Estimated by a model fitted to DFT

[estimated r2SCAN+rVV10] C2221 Y3TaO7(010) on Fm-3m RbCl(100): work of separation per unit area = 0.6 J m⁻²
[estimated r2SCAN+rVV10] film of monoclinic NbTe2(20-1) on trigonal MgBr2(0001) (remark: this method failed a lab check: work of separation): work of separation per unit area = 0.2 J m⁻²
[estimated r2SCAN+rVV10] film of Y(0001) on fluorite-type CeO2(110) (remark: this method failed a lab check: a work of adhesion's change between two substrates): interface separation energy = 3.4 J m⁻²
[estimated r2SCAN+rVV10] film of cubic Ag(110) on tetragonal Ta3B2(100): work of separation per unit area = 2.7 J m⁻²
[estimated r2SCAN+rVV10] P213 OsSi(110) on Fm-3m NaCl(100): work of separation per unit area = 0.4 J m⁻²
[estimated r2SCAN+rVV10] film of tetragonal FeNi(101) on tetragonal MnAl(001): work of separation per unit area = 4.1 J m⁻²
[estimated r2SCAN+rVV10] P42/mnm TaO2(100) on Pm-3m YZn(100): work of separation per unit area = 2 J m⁻²
[estimated r2SCAN+rVV10] film of tetragonal TaNi2(112) on cubic InSb(110) (remark: this method failed a lab check: work of separation): work of separation per unit area = 2.2 J m⁻²
[estimated r2SCAN+rVV10] film of cubic YbPd(110) on tetragonal RuO2(100): work of separation per unit area = 2.6 J m⁻²
[estimated r2SCAN+rVV10] film of orthorhombic Sr2Sn(100) on trigonal SiO2(10-10): work of separation per unit area = 2.5 J m⁻²
[estimated r2SCAN+rVV10] film of orthorhombic WP2(010) on hexagonal NiAs(10-10): work of separation per unit area = 1.2 J m⁻²
[estimated r2SCAN+rVV10] film of monoclinic Cu6Sn5(110) on cubic VTc(100): work of separation per unit area = 3.7 J m⁻²
[estimated r2SCAN+rVV10] film of rhombohedral MgTiO3(01-12) on cubic BaF2(111): work of separation per unit area = 1.1 J m⁻²
[estimated r2SCAN+rVV10] film of hexagonal TaB2(10-11) on cubic Na(110): work of separation per unit area = 1.2 J m⁻²
[estimated r2SCAN+rVV10] film of hexagonal Nb5N6(10-12) on orthorhombic ZrGe(010): work of separation per unit area = 2.9 J m⁻²
[estimated r2SCAN+rVV10] film of cubic Pd(111) on tetragonal HfO2(101) (remark: this method failed a lab check: work of separation): work of separation per unit area = 1.4 J m⁻²
[estimated r2SCAN+rVV10] film of rhombohedral Bi3Se4(0001) on hexagonal NiSb(0001): work of separation per unit area = 1.9 J m⁻²
[estimated r2SCAN+rVV10] Fd-3m Ti2C(100) on C2/m Ga2O3(100) (remark: this method failed a lab check: work of separation): work of separation per unit area = 2.6 J m⁻²
[estimated r2SCAN+rVV10] film of cubic Al(110) on cubic SrCl2(111) (remark: this method failed a lab check: work of separation): work of separation per unit area = 0.3 J m⁻²
[estimated r2SCAN+rVV10] film of cubic TbAs(100) on cubic PtP2(100) (remark: this method failed a lab check: work of separation): work of separation per unit area = 1.7 J m⁻²
[estimated r2SCAN+rVV10] film of cubic NiAl(110) on TaN(10-10) [P-6m2]: work of separation per unit area = 2 J m⁻²
[estimated r2SCAN+rVV10] film of tetragonal Cu2CdSiTe4(001) on tetragonal InGaAs2(001) [zincblende (100)]: work of separation per unit area = 0.8 J m⁻²
[estimated r2SCAN+rVV10] film of tetragonal V8N(110) on hexagonal LaSeF(10-10) (remark: this method failed a lab check: work of separation): work of separation per unit area = 1.2 J m⁻²
[estimated r2SCAN+rVV10] film of cubic Co(110) on triclinic HfZrO4(001) [baddeleyite (001)] (remark: this method failed a lab check: work of separation): work of separation per unit area = 1.6 J m⁻²
[estimated r2SCAN+rVV10] Pnma SrNbO3(101) on I41md TaAs(001): work of separation per unit area = 3.2 J m⁻²
[estimated r2SCAN+rVV10] P-3m1 Sc2C(01-11) on Pnnm CuSe2(001): work of separation per unit area = 3.1 J m⁻²
[estimated r2SCAN+rVV10] film of hexagonal ZrTe(11-20) on orthorhombic YGe3(010): work of separation per unit area = 1.8 J m⁻²
[estimated r2SCAN+rVV10] film of TiAl(101) on CrB-type YSi(111) (remark: this method has passed no lab check, and failed one on pairs that react): interface separation energy = 2.4 J m⁻²
[estimated r2SCAN+rVV10] film of cubic MgAu(111) on cubic MgPd(110): work of separation per unit area = 2.1 J m⁻²
[estimated r2SCAN+rVV10] film of tetragonal TaP(001) on tetragonal Cu2HgSiTe4(110) (remark: this method failed a lab check: work of separation): work of separation per unit area = 2.5 J m⁻²
[estimated r2SCAN+rVV10] R-3m KErTe2(11-20) on P-3m1 Ge2Sb2Te5(0001): work of separation per unit area = 0.3 J m⁻²
[estimated r2SCAN+rVV10] film of cubic V3Sn(100) on cubic KCl(100) (remark: this method failed a lab check: work of separation): work of separation per unit area = 0.4 J m⁻²